# Estimates from a network trained on simulations for known or invented materials (not calculations)

Crystal & Symmetry & System & Theory & Result \\
\hline
Sr4V3O10 & No. 14 & - & ML-r2SCAN meta-GGA & mean atomic volume 13 Å^3/atom \\
SrV3NSe4 & No. 10 & - & ML-r2SCAN meta-GGA & bulk modulus of elasticity 57 GPa \\
bismuth monoxide & No. 221 & - & ML-r2SCAN meta-GGA & Poisson coefficient 0.37 \\
Ta2As2S7 & No. 44 & 300 K & ML-r2SCAN+rVV10 & lattice component of thermal conductivity (κl) 4 W m⁻¹ K⁻¹ \\
Mn2Cu3Ge3W4 & No. 160 & - & ML-r2SCAN meta-GGA & N(EF) 0.31 per eV per atom \\
CuTe2Br & No. 14 & - & ML-r2SCAN+rVV10 & average sound speed v_avg 1.6 km s⁻¹ \\
NaScTe2 & No. 167 & - & ML-r2SCAN shifted to the HSE06 gap & Abbe's number 6 \\
BiTe10AsCl12 & No. 2 & - & ML-HSE06 hybrid DFT & predicted Eg^SOC 1.7 eV \\